Estimates, from a fitted model

For each compound: ML-estimated bulk modulus K [gigapascals]; ML-estimated Debye temperature [K]
FeSiF6 (R-3): 31.2, 420
TeAsCl3F6: 11.5, 160
ZrRh2: 205, 330
intermetallic LaZn2Bi7: 46.7, 140
RbF0.1Br0.9: 15.3, 140
BO2: 15.8, 370
Ga50Li2: 57, 280
La3C: 40.7, 190
ReLaCa2K2H16: 30.4, 350
BrMn2 (Fd-3m): 40.5, 230
Fe2.925Ca0.0664Ba0.0146Mn0.069Al1.9Si3O12: 178, 710
La3GaN (lanthanum gallium nitride): 68, 240
CaCl2O6: 24.6, 290
intermetallic In0.87Sn0.13: 41.8, 110
Nb2Ni3.96Fe0.04O9 (niobium nickel iron oxide): 176, 520
GeInAg: 71, 210
W2Tm2SO10: 102, 330
Ta0.85Nb0.15N0.927 (tantalum niobium nitride): 347, 520
Cr0.2V0.8: 168, 400
CsCrGe2O6: 85, 400
Bi6SeO12: 69, 220
ZrTe2.76Se0.24: 41.6, 190
FeAs2S2Cl12O4: 10.2, 160
Zn0.91Fe0.09Se (zinc iron selenide): 62, 260